Neural-network predictions (not simulated directly).

We ran ML-r2SCAN+rVV10 with HSE06 band edges on I4mm BaSrTi2O6(100) [perovskite (110)] on F-43m GaSb(110) and found that its VBO (film − the substrate) is -3.42 eV. When cubic SrO(100) covered by bixbyite Gd2O3(110), fit 2 is calculated with ML-r2SCAN+rVV10 with HSE06 band edges (remark: 4f levels left out), the VBO (film − the substrate) is -0.47 eV. We ran ML-r2SCAN+rVV10 with HSE06 band edges on Fm-3m K2S(110) on P63mc InN(0001)A and found that its VBO (film − the substrate) is -0.76 eV. We ran ML-r2SCAN+rVV10 with HSE06 band edges on monoclinic ZrO2(11-1) covered by hexagonal CdS(10-10), fit 2 and found that its VBO (film − the substrate) is 1.64 eV. When tetragonal SnO2(100) covered by B1 CdO(100), fit 3 is calculated with ML-r2SCAN+rVV10 with HSE06 band edges, the VBO (film − the substrate) is 1.35 eV. When orthorhombic Sr3Sn2O7(100) covered by cubic K2SiF6(111), fit 2 is calculated with ML-r2SCAN+rVV10 with HSE06 band edges, the VBO (film − the substrate) is -4.75 eV. When cubic SrTe(100) covered by cubic NaF(100) is calculated with ML-r2SCAN+rVV10 with HSE06 band edges, the VBO (film − the substrate) is -5.25 eV. We ran ML-r2SCAN+rVV10 with HSE06 band edges on tetragonal BaCu2O2(100) covered by orthorhombic KAs(001) and found that its VBO (film − the substrate) is 1.25 eV. When I41/amd ScVO4(101) on P-3m1 Tm2O2S(0001), fit 3 is calculated with ML-r2SCAN+rVV10 with HSE06 band edges (remark: 4f levels left out), the VBO (film − the substrate) is -2.09 eV. When I4/mmm Ba2SnO4(001) on I-42d CuInSe2(101) is calculated with ML-r2SCAN+rVV10 with HSE06 band edges, the VBO (film − the substrate) is -1.28 eV. When cubic ZnTe(100) covered by tetragonal Sr4P2O(001) is calculated with ML-r2SCAN+rVV10 with HSE06 band edges, the VBO (film − the substrate) is -0.14 eV. We ran ML-r2SCAN+rVV10 with HSE06 band edges on rhombohedral RbTbS2(10-14) covered by orthorhombic MoO3(100) (remark: 4f levels left out) and found that its VBO (film − the substrate) is -2.58 eV.